Surrogate-model predictions

[ML-estimated r2SCAN+rVV10] orthorhombic OsP2(010) deposited on trigonal GaAsO4(01-12): work of separation = 1.1 J/m²
[ML-estimated r2SCAN+rVV10] I4/mmm Gd2BiO2(103) on Ibam Ti6Ge5(011): work of separation = 2.3 J/m²
[ML-estimated r2SCAN+rVV10] Fm-3m Na2S(110) on P-3m1 La2O2S(01-11): work of separation = 0.6 J/m²
[ML-estimated r2SCAN+rVV10] hexagonal Hf(0001) deposited on cubic SrPd2(111): work of separation = 2.6 J/m²
[ML-estimated r2SCAN+rVV10] γ′-Cu3Al(001) deposited on body-centered tetragonal In(001): work of separation = 1.9 J/m²
[ML-estimated r2SCAN+rVV10] Al(001) on top of WB(112) (remark: this method has passed no lab check, and failed one on pairs that react): work of separation = 3 J/m²
[ML-estimated r2SCAN+rVV10] orthorhombic Bi2GeO5(110) deposited on hexagonal GaN(11-20): work of separation = 0.9 J/m²
[ML-estimated r2SCAN+rVV10] bcc V(100) deposited on TaN(11-20) [P-62m]: work of separation = 5.3 J/m²
[ML-estimated r2SCAN+rVV10] fcc Ag(110) deposited on orthorhombic RbO(013) (remark: this method failed a lab check: work of separation): work of separation = 0.4 J/m²
[ML-estimated r2SCAN+rVV10] cubic PbS(100) deposited on zinc-blende AlSb(110): work of separation = 0.8 J/m²
[ML-estimated r2SCAN+rVV10] CsCl-type TmTl(111) deposited on hexagonal CdSe(0001)A (remark: this method failed a lab check: work of separation): work of separation = 1.8 J/m²
[ML-estimated r2SCAN+rVV10] P42/mnm V8N(110) on P63/mmc RhTe(10-10): work of separation = 3.4 J/m²
[ML-estimated r2SCAN+rVV10] Fm-3m Pb(100) on I4/mcm Nb5Ge3(110): work of separation = 2.1 J/m²
[ML-estimated r2SCAN+rVV10] rhombohedral NiS(10-11) deposited on cubic LiZn(111): work of separation = 1.8 J/m²
[ML-estimated r2SCAN+rVV10] Al(001) on NiGe(111) (MnP structure) (remark: this method has passed no lab check, and failed one on pairs that react): work of separation = 2.1 J/m²
[ML-estimated r2SCAN+rVV10] cubic YZn(110) deposited on hexagonal NiSb(0001): work of separation = 3.3 J/m²